ML estimates for real and hypothetical materials (not first-principles results).

When the a-B0.8Ti0.2O1.16N0.29–GaN interface is calculated with ML-r2SCAN with hybrid band edges (remark: a learned potential made the glass; this method failed a lab check), the electron tunneling barrier is 2.2 eV. We ran ML-r2SCAN with hybrid band edges on amorphous P0.7Zr0.3O2.35 on GaN (remark: a learned potential made the glass; this method failed a lab check) and found that its electron tunneling barrier is 3.6 eV. We ran ML-r2SCAN with hybrid band edges on the a-Ta0.8Si0.2O1.16N0.29–1L MoS2 interface (remark: a learned potential made the glass; this method failed a lab check) and found that its electron tunneling barrier is 1.0 eV. When the a-B0.7Ga0.3O1.5–GaN interface is calculated with ML-r2SCAN with hybrid band edges (remark: a learned potential made the glass; this method failed a lab check), the electron tunneling barrier is 3.0 eV.